Estimates, from a fitted model

# ML-estimated bandgap [electron volts]
Cs0.2Rb0.8SnI3, 1.6
MoSe0.62O1.38, 1.4
In2Te2.55Se0.45, 1.1
CsAg3O2, 2.0
Cu5.57GaSn0.43O8, 1.7
HfS1.29Se0.71, 1.6
LiCuF3, 3.7
LiTaTe0.96Os0.04O6, 3.1
K0.2Na1.8Se [Fm-3m], 2.3
Tb2TlBiSe3O8, 2.9
P0.8Sb0.2, 0.45
BiCuOS0.4Se0.6, 0.9
Rb2PdCl4, 1.9
SbP5Ga6 [F-43m], 1.8
BiPSe4, 1.3
La4Nd2FeS10, 1.3
CuFe0.79Mn0.21O2, 1.3
YbCdO3, 3.4
EuCdGe0.96Si0.04Se4, 2.2
AsBAu, 1.0
Sb24BO39, 3.2
AlV0.9P0.1O4, 3.3
Ba(AuSe)2, 2.2
Y3MgPSSe3, 1.9
Pt0.92Pd0.08O2, 1.3
Cs2.96Rb0.04CoCl5 [I4/mcm], 4.0
La11Ti4O26, 3.8
Li2Ti5.5Ge0.5O13, 3.5
Li0.08Na0.92Er3S5, 2.7
Bi2Sb0.01Se2.99, 0.30
AgBiSiS4, 1.7
K3Ta2PSe11, 1.7